These calculated values have been blurred a little, so none is exact.

We consider vacancy-mediated indium diffusion on the silver sublattice in fcc Ag, for which the approximate DFT (r2SCAN) Ea for diffusion is about 1.11 eV.
Question: For orthorhombic InSbS3 (001) grown on rhombohedral NaHF2 (11-20), what is the ΔEc (film relative to the substrate) in approximate r2SCAN+rVV10 with HSE06 band edges? Answer: about -4.03 eV.
We consider the junction between AlGaAs (Al content 62.5%) and In0.25Al0.75As0.375P0.625, strained to GaAs (001), for which the approximate HSE06 + spin-orbit coupling ΔEv (first layer relative to the second layer) is 0.33 eV.
Turning to S in place of Ge or Si at the interface of Ge on Si0.25Ge0.75(001) (0.79×10¹⁴ per cm²) (remark: the alloy is an ordered stand-in), the approximate DFT (r2SCAN) segregation energy relative to bulk germanium amounts to about 0.0 eV.
The entry for Zn on Ga's site next to a vacancy of As in zinc-blende GaAs (F-43m) (remark: v_As can rearrange into a lower defect) records the approximate hybrid DFT (HSE06) pair binding energy (energy cost of separating the pair) for neutral pair from neutral constituents as 1.98 eV.
The approximate DFT (r2SCAN) number for the segregation energy normalised per defect of a Σ3(111) twin boundary in iridium with hydrogen atoms occupying interstitial positions 2 and 3 in a 2-fold supercell is -0.6 eV.
This section concerns substitutional Se on Ge or Si sites at the Si0.5Ge0.5/Si(110) interface (areal density 1.19 × 10¹⁴ cm⁻²) (remark: the alloy is an ordered stand-in), whose E(Ge site, bulk Si0.5Ge0.5) − E(main interface site) in approximate DFT (r2SCAN) is about -0.01 eV.
Applied to V3Pt in contact with a-HfSiO4 (remark: a learned potential made the glass), approximate DFT (r2SCAN) gives the unrelaxed work of adhesion as about 1.67 J m-2.
What does approximate HSE06 + spin-orbit coupling give for the ΔEc (second layer relative to the first layer) of the junction between AlGaSb (Al content 50%) and AlSb, strained to GaSb (001)? 0.2 eV.
For Pm-3m KMgH3(100) on I41/amd TiO2(112), we find the approximate r2SCAN+rVV10 with HSE06 band edges ΔEc (film relative to the substrate) to be 2.58 eV.
For a system consisting of substitutional Tl on Ge or Si sites at the Ge/Si(110) interface (areal density 0.8 × 10¹⁴ cm⁻²), the approximate DFT (r2SCAN) segregation energy relative to bulk silicon is about -0.3 eV.
Going by approximate PBE0, the transition level ε(0/1+) measured from the VBM for a sulfur–tin defect pair (SO–SnSi) in quartz (SiO2) (P3_221) should be about 1.6 eV.
If approximate DFT (r2SCAN) is used for a vacancy–hydrogen defect pair (V_O–H_i) in monoclinic Ga2O3 (remark: the atom fills the vacancy), the resulting pair binding energy (energy cost of separating the pair) for (V_O-H_i)^{•} formed from V_O^{×} + H_i^{•} is 0.7 eV.
